compound & space group & theory & remark & predicted E$_g$ [eV] \\
\hline
monoclinic BiGa$_2$AlSb$_2$As$_2$ & C2/m & ML-DD-r2SCANH with spin-orbit coupling & - & 0.60 \\
monoclinic TiRhMnS$_4$ & Cm & ML-hybrid DFT (HSE06) & - & 0.12 \\
triclinic NiVNaCs$_2$I$_2$Br$_6$ & P1 & ML-hybrid DFT (HSE06) & - & 2.42 \\
triclinic Ca$_3$Ti$_2$WB$_6$O$_{18}$ & P$\bar{1}$ & ML-DD-RSH-CAM with spin-orbit coupling & - & 3.22 \\
orthorhombic Ta$_2$CrScO$_8$ & Imm2 & ML-hybrid DFT (HSE06) & - & 3.80 \\
rhombohedral Sr$_5$Ba$_{10}$As$_9$ & R3m & ML-hybrid DFT (HSE06) & - & 0.00 \\
orthorhombic Tc$_2$ZrRaO$_{10}$ & Imm2 & ML-hybrid DFT (HSE06) & - & 3.57 \\
RaLa2Fe2O7 & R3m & ML-hybrid DFT (HSE06) & - & 3.68 \\
Zr2Sb2O7 & C2/c & ML-DD-r2SCANH with spin-orbit coupling & - & 4.13 \\
BeS & P42/mnm & ML-HSE06 with spin-orbit coupling & - & 4.28 \\
monoclinic Na$_4$Se$_2$TcO$_{16}$C$_4$ & C2/c & ML-hybrid DFT (HSE06) & - & 3.72 \\
Li2CaSi & Fm-3m & ML-hybrid DFT (HSE06) & - & 0.36 \\
Er2MgSe4 & Pnma & ML-hybrid DFT (HSE06) & 4f levels left out & 2.82 \\
trigonal Ag$_2$NaCsTe$_2$ & P$\bar{3}$m1 & ML-hybrid DFT (HSE06) & - & 1.29 \\
triclinic V$_{11}$Ti$_2$Y$_{11}$O$_{48}$ & P1 & ML-hybrid DFT (HSE06) & - & 4.38 \\
orthorhombic ScAgBaSe$_3$ & Cmcm & ML-hybrid DFT (HSE06) & - & 1.70 \\